Estimated by a model fitted to DFT

Pm-3m LaCd(110) on Pnma Ir2Si(001) by ML-predicted r2SCAN+rVV10 → work of separation 3.64 J/m²
Ce(001) bonded to CoSi2(110) by ML-predicted r2SCAN+rVV10 (remark: this method has passed no lab check, and failed one on pairs that react) → work of separation 3.78 J/m²
P4/mbm Nb3B2(110) on R32 Ni3S2(21-31) by ML-predicted r2SCAN+rVV10 → work of separation 3.74 J/m²
R-3c Ti2O3(11-20) on Fm-3m PbTe(100) by ML-predicted r2SCAN+rVV10 (remark: this method failed a lab check: work of separation) → work of separation 0.71 J/m²
Fm-3m Co2FeAl(100) on I41/amd ScPO4(110) by ML-predicted r2SCAN+rVV10 (remark: this method failed a lab check: work of separation) → work of separation 1.12 J/m²
P42/nmc HfO2(001) on Pnma Cd2GeAs4(001) by ML-predicted r2SCAN+rVV10 → work of separation 0.66 J/m²
P-3m1 BaMg2Bi2(0001) on Pbcm PbO(100) by ML-predicted r2SCAN+rVV10 → work of separation 0.36 J/m²
P-3m1 BaMg2As2(0001) on P63/m Si3N4(10-10) by ML-predicted r2SCAN+rVV10 → work of separation 2.12 J/m²
Fm-3m LaTe(100) on Immm Na2PtO2(001) by ML-predicted r2SCAN+rVV10 (remark: this method failed a lab check: work of separation) → work of separation 1.21 J/m²
P63/mcm Nb5N6(0001) on Pnma BaCO3(100) by ML-predicted r2SCAN+rVV10 (remark: this method failed a lab check: work of separation) → work of separation 1.5 J/m²
Fm-3m NiSi2(110) on Pnma SrH2(100) by ML-predicted r2SCAN+rVV10 (remark: this method failed a lab check: work of separation) → work of separation 1.12 J/m²
Pbam Y4C5(010) on P-3m1 SrMg2As2(0001) by ML-predicted r2SCAN+rVV10 (remark: this method failed a lab check: work of separation) → work of separation 1.65 J/m²
Pnma BaH2(100) on Fm-3m CaS(100) by ML-predicted r2SCAN+rVV10 → work of separation 1.07 J/m²
Fd-3m PrMg2(111) on Fm-3m CaTe(100) by ML-predicted r2SCAN+rVV10 (remark: this method failed a lab check: work of separation) → work of separation 0.79 J/m²
Fm-3m LaS(100) on Fm-3m Al(110) by ML-predicted r2SCAN+rVV10 → work of separation 1.28 J/m²
Fd-3m YRh2(111) on I4/mmm MoSi2(110) by ML-predicted r2SCAN+rVV10 → work of separation 3.46 J/m²